Estimates, from a fitted model

# ML-estimated atomic volume [Å³/atom]; ML-estimated linear expansion coefficient [10⁻⁶/K]; ML-estimated tensile modulus [GPa]; ML-estimated melting temperature [K]; ML-estimated thermal conductivity κ [W/(cm K)]
Li2Co12P7 [P-6] = 11.37 12.5 220 1500 0.0366
MnNdTe2I = 32.3 16.2 38 1300 0.0080
RbCuCO3F = 13.73 17.9 61 930 0.0203
C6H4O5NSSe2 = 12.55 24.5 18 460 0.0157
RbCCl5O2 = 24.1 39.7 10 290 0.0070
Gd2HgH6C6Cl2O = 13.41 20.5 34 830 0.0170
OsW3 = 15.41 5.6 410 3000 0.232
NdCrSSe2 = 21.0 11.6 100 1600 0.0172
K2CuO2 = 18.23 22.9 51 1100 0.0249
Cs3SmF6 = 24.1 25.6 29 1200 0.0089
CsReNO4Cl = 20.8 33.6 20 670 0.0105
NaLi2Sb = 20.7 28.8 53 1100 0.0317
K3SmFe3B12S12I = 19.19 14.1 55 1300 0.0278
Li2Sr2Mg2C2N6 = 13.38 13.6 80 1300 0.0301
RbI3 = 45.6 53.3 10 520 0.00457
CaH2CFO3 = 10.37 19.9 52 830 0.0188